Machine-learning estimates, not calculations

Compound & Functional & Remark & Work of interfacial separation [J/m²] \\
\hline
Fm-3m NbC (100) on a R-3m RbTmS2 (10-11) substrate & estimated r2SCAN+rVV10 & this method failed a lab check: work of separation & 0.5 \\
R-3m YOF (01-12) on a R-3m RbDyO2 (10-14) substrate & estimated r2SCAN+rVV10 & - & 1.03 \\
Cmce Ga (111) on a Fddd TiGe2 (111) substrate & estimated r2SCAN+rVV10 & - & 1.58 \\
I4/mmm Gd2BiO2(103) on Pnma Ni2Ge(101) & estimated r2SCAN+rVV10 & - & 1.5 \\